Estimated by a model fitted to DFT

According to ML-predicted r²SCAN+rVV10, LuRh$_{2}$(111) (Fd$\bar{3}$m) on Ni$_{3}$C(01$\bar{1}$2) (R$\bar{3}$c) has a work of separation of 4.5 J/m².